Estimated by a model fitted to DFT

At the ML-estimated HSE06 level, interstitial iron beside phosphorus at a germanium site in zinc-blende SiGe (F-43m) (an ordered alloy) (remark: shallow levels aren't counted) shows a +2/+1 thermodynamic level (from VBM) of 0.13 eV.
According to surrogate HSE06, the nearest-neighbour pair of a single Cu interstitial and substitutional Br on the Te site in zinc-blende CdTe (F-43m) (remark: shallow levels aren't counted) has a +2/0 ionization level above the VBM of 1.4 eV.
According to ML-HSE06, the 1NN complex of Si on the Ti sublattice with the Ca_Ti substitutional defect in anatase TiO2 has a pair binding energy for a Fermi level at the host's own trapped hole's level of 0.11 eV.
At the ML-predicted HSE06 level, N interstitial carrying total charge -1 in Y2O3 (bixbyite) shows a kinetic barrier to long-range diffusion of 1.63 eV.
At the estimated HSE06 level, a single Sr atom replacing Al and Hf on the Al sublattice side by side in wurtzite AlN shows a binding energy (positive if they attract) (Hf_Al(+1) + Sr_Al(-1) → Hf_Al–Sr_Al(0)) of 0.64 eV.
According to ML-predicted HSE06, the F_O-Sb_Hf complex in Hf0.5Zr0.5O2 in hafnia's polar orthorhombic form, with Hf and Zr in alternate (001) planes has a binding energy of the 0 complex of 0.46 eV.
At the estimated HSE06 level, Se replacing an O atom paired with the O vacancy in fluorite CeO2 shows a stabilization energy of the pair in Se_O(0) + v_O(+2) → Se_O–v_O(+2) of 0.88 eV.
At the ML-HSE06 level, C occupying one O site and Fe on the Mg sublattice side by side in periclase (MgO) (remark: shallow levels aren't counted) shows a transition level above valence band (0/-1) of 3.85 eV.
According to estimated HSE06, a nearest-neighbor pair of a Cu atom at an interstitial site and interstitial Co in silicon has a binding energy with the Fermi level at the conduction band's bottom of 0.64 eV.
At the ML-HSE06 level, Ta atom at an interstitial site in the +4 charge state in In2O3 (Ia-3) (bixbyite) shows a migration energy of 1.75 eV.
At the ML-predicted HSE06 level, Ag on Ga's site next to Te on N's site in wurtzite GaN shows a binding energy at E_F = mid-gap of 1.55 eV.
According to ML-HSE06, C occupying one S site directly beside C substituting for S in bulk 2H-WS2 has a complex binding energy for total charge 0 of 1.37 eV.
At the ML-r2SCAN level, the +4 state of Pt interstitial in α-Al2O3 shows a hopping barrier for long-range diffusion of 4.41 eV.
At the ML-predicted HSE06 level, the Re_In-Se_P pair in zinc-blende InP (remark: shallow levels aren't counted) shows a transition level for +3/+2 relative to the VBM of 0.1 eV.
According to ML-HSE06, In occupying one Zr site and the Ti-on-Zr substitution on neighbouring sites in baddeleyite (ZrO2) (remark: shallow levels aren't counted) has a +1/0 charge-state transition energy above the VBM of 0.49 eV.
According to estimated DFT-HSE06, the complex formed by calcium incorporated on the hafnium sublattice and vanadium at an interstitial site in HfO₂ (Pca2₁) has an E_bind (positive = bound) for (Ca_Hf-vanadiumᵢ)¹⁺ from Ca_Hf²⁻ + vanadiumᵢ³⁺ of 1.64 eV.